- Ti₃Ga₄Cu₃Mo₄ (space group C2, monoclinic): ML-r2SCAN bulk modulus of elasticity 175 GPa
- HfGeS4 (space group Cmc21): ML-HSE06 predicted Eg^dir (with SOC) 1.7 eV
- BaMg(SiO₃)₂ (space group R3̄c, rhombohedral): ML-r2SCAN electron Fröhlich coupling constant 2.8
- Cs₂Na₂PdSe₄ (space group P1̄, triclinic): ML-r2SCAN+rVV10 average volume per atom 31 Å³ per atom
- Cd₂GeSiP₄ (space group I4̄, tetragonal): ML-r2SCAN+rVV10 and r2SCAN largest shear piezoelectric modulus d 3.0 pC/N
- Ba3Ti8Nb6In6 (space group I4/mmm): ML-r2SCAN imaginary part of the interband dielectric function at 0.75 eV 41
- Mn₂In₂GaPd₉ (space group Cmcm, orthorhombic): ML-r2SCAN spin polarization of the current 33 %
- ZnCN2 (space group P4122), interstitial N: ML-HSE06 (remark: further charges may be stable) (1+/0) CTL below the CBM 3.7 eV
- Cu (111)/MgF₂ (101) interface: ML-r2SCAN+rVV10 interfacial separation 2.3 Å
- Cu3Se2 (space group P-421m): ML-r2SCAN imaginary part of the interband dielectric function at 3 eV 5.2
- TaHfB2 (space group Amm2): ML-r2SCAN elastic stiffness constant C12 142 GPa
- PrNi2P2 (space group I4/mmm): ML-r2SCAN universal elastic anisotropy (AU) 0.8
- NiCr₃N (space group P4/nmm, tetragonal): ML-r2SCAN magnetic energy difference ΔE = E_other − EFM (lowest-energy other order) -214 meV per magnetic atom
- CrCu9SbPd9 (space group R3m): ML-r2SCAN imaginary part of the relative permittivity at 633 nm 20
- Lu₄In₃Mo₂Se₆S₇ (space group P6̄, hexagonal): ML-r2SCAN maximum local spin magnetic moment μ_spin within a sphere 1.1 μB
- ErBi₂O₄I (space group P4/mmm, tetragonal): ML-r2SCAN electronic polarizability 22 Å³ per formula unit